Learned estimates of DFT results for materials that may not exist (not simulated directly):

1. intermetallic La5In (010) (No. 65): ML-BEEF-vdW, on RPBE's structures E_ads(O) from BEEF-vdW -3.14 eV
2. intermetallic Ni2RhIr2 (100) (No. 12): ML-RPBE hydrogen adsorption energy calculated with the RPBE functional -0.46 eV
3. Y5GaS4 (yttrium gallium sulfide) (No. 166), (13-41) slab: ML-r2SCAN hydrogen adsorption energy calculated with the r²SCAN functional -0.53 eV
4. intermetallic La4NiBi2 (101) (No. 122): ML-RPBE nitrogen adsorption energy calculated with the RPBE functional -2.39 eV
5. Hf2SiN (01-15) (No. 166): ML-r2SCAN hydrogen adsorption energy calculated with the r²SCAN functional -0.75 eV
6. RePt23Si8 (P4/mmm), (111) surface: ML-RPBE oxygen adsorption energy calculated with the RPBE functional -0.14 eV
7. BNi47Ag6 (P1), (001) surface: ML-r2SCAN r²SCAN adsorption energy of H2O -0.48 eV
8. BaNi2GeC2 (001) (No. 2): ML-r2SCAN oxygen adsorption energy calculated with the r²SCAN functional -0.46 eV
9. intermetallic Ir2NiGa (101) (No. 140): ML-RPBE nitrogen adsorption energy calculated with the RPBE functional -0.08 eV
10. SrMn3HfN5 (strontium manganese hafnium nitride) (No. 59), (100) slab: ML-r2SCAN r²SCAN adsorption energy of H2O -0.98 eV
11. intermetallic LaPdAl2 (131) (No. 63): ML-RPBE carbon adsorption energy calculated with the RPBE functional 2.14 eV
12. Na2BeGeSe4 (100) (No. 82): an ML model of the study of adsorption in HSE06 (starting from r2SCAN+rVV10's structures) H adsorption energy (HSE06) 0.77 eV